{"compound": "CaPdIn5", "space_group": "P4/mmm", "method": "ML-r²SCAN", "reflectance (633 nm) [%]": 74.6}
{"compound": "La12Co7Al", "space_group": "R-3", "method": "ML-r²SCAN", "reflectance (633 nm) [%]": 59.0}
{"compound": "RhPdGa", "space_group": "I4mm", "method": "ML-r²SCAN", "reflectance (633 nm) [%]": 61.1}
{"compound": "Sc4Y2ZnSn", "space_group": "R-3m", "method": "ML-r²SCAN", "reflectance (633 nm) [%]": 52.0}
{"compound": "Pd2CuAl", "space_group": "Pmmn", "method": "ML-r²SCAN", "reflectance (633 nm) [%]": 63.7}
{"compound": "Ag5Zn4", "space_group": "I4/mmm", "method": "ML-r²SCAN", "reflectance (633 nm) [%]": 82.2}
{"compound": "Sr2CuZn3", "space_group": "Fmmm", "method": "ML-r²SCAN", "reflectance (633 nm) [%]": 71.3}
{"compound": "Y4FeGaO", "space_group": "Cmcm", "method": "ML-r²SCAN", "reflectance (633 nm) [%]": 50.4}
{"compound": "Heusler Au2TiIn", "method": "ML-r²SCAN", "reflectance (633 nm) [%]": 48.4}
{"compound": "Mo2V3Si", "space_group": "P6_3/mmc", "method": "ML-r²SCAN", "reflectance (633 nm) [%]": 59.5}
{"compound": "ScZrIn", "space_group": "P6_3/mmc", "method": "ML-r²SCAN", "reflectance (633 nm) [%]": 51.6}
{"compound": "AuSb2Ge2", "space_group": "P2_1/m", "method": "ML-r²SCAN", "reflectance (633 nm) [%]": 63.6}
{"compound": "Li4Ag3", "space_group": "Immm", "method": "ML-r²SCAN", "reflectance (633 nm) [%]": 86.2}
{"compound": "Co5Pt6Cu", "space_group": "Cmmm", "method": "ML-r²SCAN", "reflectance (633 nm) [%]": 65.4}
{"compound": "DyMg2Al23Fe5", "space_group": "Imm2", "method": "ML-r²SCAN", "reflectance (633 nm) [%]": 59.3}
{"compound": "LaNi2Ge2", "space_group": "Fddd", "method": "ML-r²SCAN", "reflectance (633 nm) [%]": 43.3}
{"compound": "Hf4ZnSi5", "space_group": "P4/mmm", "method": "ML-r²SCAN", "reflectance (633 nm) [%]": 55.1}
{"compound": "La2Mg4PdCu", "space_group": "Amm2", "method": "ML-r²SCAN", "reflectance (633 nm) [%]": 65.6}
{"compound": "GdNi2", "space_group": "I4_1/amd", "method": "ML-r²SCAN", "reflectance (633 nm) [%]": 59.8}
{"compound": "Y2Pd5Pb", "space_group": "I4mm", "method": "ML-r²SCAN", "reflectance (633 nm) [%]": 53.4}
{"compound": "LaMg4Ge6Bi7", "space_group": "I4/mmm", "method": "ML-r2SCAN+rVV10", "reflectance (633 nm) [%]": 63.6}
{"compound": "Mn3ZnN", "space_group": "Pm-3m", "method": "ML-r²SCAN", "reflectance (633 nm) [%]": 48.8}
{"compound": "Zr5Fe4Ni", "space_group": "P4/mmm", "method": "ML-r²SCAN", "reflectance (633 nm) [%]": 53.2}
{"compound": "KAg4Sb2", "space_group": "R-3m", "method": "ML-r²SCAN", "reflectance (633 nm) [%]": 40.2}
{"compound": "CaLaMg2Cr4B2", "space_group": "P-1", "method": "ML-r²SCAN", "reflectance (633 nm) [%]": 52.8}
{"compound": "LaMgPd4Zn2", "space_group": "C222_1", "method": "ML-r²SCAN", "reflectance (633 nm) [%]": 61.3}
{"compound": "Ca4MgRu", "space_group": "P4/mmm", "method": "ML-r²SCAN", "reflectance (633 nm) [%]": 66.3}
{"compound": "Ti2MoPt12W", "space_group": "P4/mmm", "method": "ML-r²SCAN", "reflectance (633 nm) [%]": 59.9}
{"compound": "Dy2MgSn2", "space_group": "R-3m", "method": "ML-r²SCAN", "reflectance (633 nm) [%]": 48.4}
{"compound": "Bi5HfS4", "space_group": "I4/mmm", "method": "ML-r²SCAN", "reflectance (633 nm) [%]": 46.5}
{"compound": "FeIr2Te6", "space_group": "C2/m", "method": "ML-r²SCAN", "reflectance (633 nm) [%]": 47.7}
{"compound": "Sc2Ni4ZnGa", "space_group": "P-3m1", "method": "ML-r²SCAN", "reflectance (633 nm) [%]": 58.1}